Neural-network predictions for real and hypothetical materials (not first-principles results).

We ran ML-r²SCAN shifted to the HSE06 gap on Li3Sr2CuSi2O8 [P21212, #18] and found that its limiting efficiency of a 0.5-micrometre-thick solar cell based on the direct absorption spectrum is 0.0 %.
When FeSBr [Pmmn] is calculated with ML-r²SCAN+rVV10 shifted to the HSE06 gap, the limiting efficiency of a 0.5-micrometre-thick solar cell based on the direct absorption spectrum is 29.3 %.
When SrAl2SiN4 [Pmn21, #31] is calculated with ML-r²SCAN shifted to the HSE06 gap, the limiting efficiency of a 0.5-micrometre-thick solar cell based on the direct absorption spectrum is 0.0 %.
We ran ML-r²SCAN shifted to the HSE06 gap on Li3Mg2TaO6 [Fddd, #70] and found that its limiting efficiency of a 0.5-micrometre-thick solar cell based on the direct absorption spectrum is 0.0 %.